Compound  Theory  Remark  Predicted E_g (Tauc) [eV]
non-crystalline tungsten lanthanum oxynitride (W0.9La0.1O1.14N1.14)  ML-r2SCAN with HSE06's shift  a learned potential made the glass; this method failed a lab check  3.0
non-crystalline Y0.78Ti0.22O1.61  ML-r2SCAN with HSE06's shift  a learned potential made the glass; this method failed a lab check  4.6